Machine-learning estimates, not calculations

4H-silicon carbide, diffusion of Si-site Au via Si vacancies, charge state +1 | estimated HSE06 | migration barrier 4.55 eV
m-hafnium oxide, Be-Si pair (Be(Hf)–Si(O)) | ML-predicted HSE06 | pairing energy (isolated defects minus complex) for Be(Hf)^× + Si(O)^•••••• → (Be(Hf)–Si(O))^•••••• 4.04 eV
wurtzite GaN (P63mc), Hf on Ga's site next to In on Ga's site | ML-estimated HSE06 | pairing energy (isolated defects minus complex) for EF = Ev + Eg/2 0.02 eV
alpha-quartz silica (P3_221, No. 154), K-Li pair (K(i)–Li(i)) | ML-HSE06 | pairing energy (isolated defects minus complex) for K(i)′ + Li(i)^• → (K(i)–Li(i))^× 2.09 eV
diamond cubic Si (Fd-3m), Ag on Si's site next to Au on Si's site | ML-predicted HSE06 | pairing energy (isolated defects minus complex) for n-type limit, EF = Ec 1.43 eV